This document contains no calculations or measurements, only machine-learned estimates of what each named method would give. Some random noise has been added.

The best-site segregation energy that ML-predicted DFT (r2SCAN) assigns to a single Cu interstitial located at the silicon (111)/palladium monotelluride (relaxed from COD 1538227) boundary (remark: an idealized interface) is -1.3 eV.
System: the As_Ge substitutional defect at the interface of Ru2Si on germanium (110) (remark: an idealized interface); functional: ML-predicted DFT (r2SCAN); interface segregation energy (referenced to the dopant inside the semiconductor, negative if the best interface site attracts it): -0.7 eV.
At the ML-predicted DFT (r2SCAN) level, the segregation energy (minimum dopant energy over interface sites minus its energy within the semiconductor) for interstitial vanadium in the interfacial region of palladium/germanium (100) (remark: an idealized interface) is -2.11 eV.
Turning to the Ta interstitial placed at the C49-TiSi2-on-SiGe (110) interface (remark: an idealized interface), the ML-predicted DFT (r2SCAN) segregation energy (best interface site versus semiconductor bulk, negative values favour pile-up) amounts to -2.6 eV.
Within the ML-predicted DFT (r2SCAN) approximation, the segregation energy (best interface site versus semiconductor bulk, negative values favour pile-up) for one C atom in an interstitial position at the junction of HfNi2Si2 and silicon (100) (remark: an idealized interface) takes the value -2.7 eV.
ML-predicted DFT (r2SCAN) segregation energy per dopant atom for aluminum (fcc) on SiGe (100) with the Zn_Si substitutional defect at the interface (remark: an idealized interface): -0.47 eV.
For the interfacial segregation energy (energy at the preferred interface site, taking the semiconductor interior as zero) for a-B0.9Hf0.1O1.55 on silicon (100) with an extra Al atom between lattice sites at the interface (remark: an idealized interface; a learned potential made the glass), the ML-predicted DFT (r2SCAN) value is -1.1 eV.
The ML-predicted DFT (r2SCAN) number for the segregation energy (final minus initial energy as the dopant leaves the semiconductor interior for the best interface site) of the osmium/SiGe (100) interface with one P atom in place of a host Si atom (remark: an idealized interface) is -0.7 eV.
System: the titanium monosilicide/SiGe (110) interface with As substituting for Si (remark: an idealized interface); functional: ML-predicted DFT (r2SCAN); interface segregation energy (lowest-energy interface site minus semiconductor bulk site): -1.2 eV.
For the palladium (fcc)/SiGe (110) interface with vanadium at an interstitial site (remark: an idealized interface), the segregation energy (minimum dopant energy over interface sites minus its energy within the semiconductor) at the ML-predicted DFT (r2SCAN) level of theory is about -2.7 eV.
Evaluating the bulk-to-interface transfer energy (dopant energy at the best interface site minus that in the semiconductor) for a single S interstitial at the boundary between silicon (110) and a film of calcium monosilicide (remark: an idealized interface) with ML-predicted DFT (r2SCAN) gives about -3.3 eV.
If you need the segregation energy per dopant atom for the Zr interstitial in the interfacial region of Pd2Ge/silicon (111) (remark: an idealized interface), ML-predicted DFT (r2SCAN) gives -1.7 eV.
Q: What is the ML-predicted DFT (r2SCAN) segregation energy (dopant energy at the best interface site minus that inside the semiconductor) for an interface between zirconium digermanide (C49) and SiGe (110) containing the B_i defect (remark: an idealized interface)? A: about -3.9 eV.
In ML-predicted DFT (r2SCAN), the dopant segregation energy (positive if the dopant prefers the semiconductor interior to every interface site) associated with the Al_i defect at the boundary between silicon (100) and a film of niobium digermanide (remark: an idealized interface) is about -2.10 eV.
For the dopant segregation energy for zirconium monogermanide (FeB type) on germanium (100) with one Sb atom in place of a host Ge atom at the interface (remark: an idealized interface), the ML-predicted DFT (r2SCAN) value is -1.0 eV.
With the ML-predicted DFT (r2SCAN) functional, the dopant segregation energy (positive if the dopant prefers the semiconductor interior to every interface site) for S on the Ge sublattice at the boundary between germanium (100) and a film of copper (remark: an idealized interface) works out to -2.2 eV.
